# Predictions of a model fitted to DFT for known or invented materials

a-Ge–Si–As–Se (7 at.% Ge, 14 at.% Si, 7 at.% As and 72 at.% Se) by ML-r2SCAN+D3 (remark: a learned potential made the glass) -> predicted gap without tail states 1.92 eV
a-Ge–Si–Se (28 at.% Ge, 11 at.% Si and 61 at.% Se) by ML-HSE (remark: a learned potential made the glass) -> predicted gap without tail states 2.29 eV
amorphous Si96Al4 oxide by ML-HSE (remark: a learned potential made the glass) -> predicted band gap including tail states 6.26 eV
amorphous Ge33Se29S38 by ML-r2SCAN+D3 (remark: a learned potential made the glass) -> predicted gap without tail states 1.95 eV
a-Si0.36Ta0.34Al0.3Ox by ML-r²SCAN (remark: a learned potential made the glass) -> predicted band gap including tail states 3.75 eV
a-Ge–Sb–Te (15 at.% Ge, 6 at.% Sb and 79 at.% Te) by ML-HSE (remark: a learned potential made the glass) -> predicted gap without tail states 1.20 eV
a-SiSrOx (Si:Sr = 96:4) by ML-r²SCAN (remark: a learned potential made the glass) -> predicted band gap including tail states 4.79 eV
a-Mg0.59Al0.22Si0.19Ox by ML-HSE (remark: a learned potential made the glass) -> predicted band gap including tail states 4.92 eV
a-Sr-Te-O-N (cation ratio Sr:Te = 60:40, N/(N+O) = 0.06) by ML-r²SCAN (remark: a learned potential made the glass) -> predicted band gap including tail states 2.70 eV
a-Si–As–Se–S (12 at.% Si, 33 at.% As, 3 at.% Se and 52 at.% S) by ML-HSE (remark: a learned potential made the glass) -> predicted gap without tail states 2.78 eV
a-Ga–Ge–As–S (20 at.% Ga, 34 at.% Ge, 8 at.% As and 38 at.% S) by ML-r2SCAN+D3 (remark: a learned potential made the glass) -> predicted gap without tail states 1.57 eV
a-Si0.57Ta0.36Ti0.07Ox by ML-r²SCAN (remark: a learned potential made the glass) -> predicted band gap including tail states 3.80 eV
amorphous Ir57Al43 oxynitride with 34% N by ML-r²SCAN (remark: a learned potential made the glass) -> predicted band gap including tail states 2.24 eV
a-As–Sb–Te–S (39 at.% As, 15 at.% Sb, 24 at.% Te and 22 at.% S) by ML-r2SCAN+D3 (remark: a learned potential made the glass) -> predicted gap without tail states 1.28 eV
a-Si-Y-O-N (cation ratio Si:Y = 86:14, N/(N+O) = 0.4) by ML-r²SCAN (remark: a learned potential made the glass) -> predicted band gap including tail states 3.51 eV
a-AlSrScOx (Al:Sr:Sc = 88:9:3) by ML-r²SCAN (remark: a learned potential made the glass) -> predicted band gap including tail states 4.10 eV
a-Sb–Se–S (10 at.% Sb, 77 at.% Se and 13 at.% S) by ML-HSE (remark: a learned potential made the glass) -> predicted gap without tail states 1.93 eV
a-Si–As–Sb–Se–S (12 at.% Si, 24 at.% As, 3 at.% Sb, 31 at.% Se and 30 at.% S) by ML-HSE (remark: a learned potential made the glass) -> predicted gap without tail states 2.62 eV
amorphous Al58Se42 oxide by ML-HSE (remark: a learned potential made the glass) -> predicted band gap including tail states 4.70 eV
amorphous Al36Si33Ta31 oxide by ML-r²SCAN (remark: a learned potential made the glass) -> predicted band gap including tail states 3.76 eV
a-Si-Ta-Y-O-N (cation ratio Si:Ta:Y = 72:17:11, N/(N+O) = 0.25) by ML-HSE (remark: a learned potential made the glass) -> predicted band gap including tail states 3.79 eV
a-Si-Al-Sc-O-N (cation ratio Si:Al:Sc = 69:24:7, N/(N+O) = 0.4) by ML-HSE (remark: a learned potential made the glass) -> predicted band gap including tail states 4.19 eV
a-Al0.68Sc0.16Mg0.16Ox by ML-r²SCAN (remark: a learned potential made the glass) -> predicted band gap including tail states 4.08 eV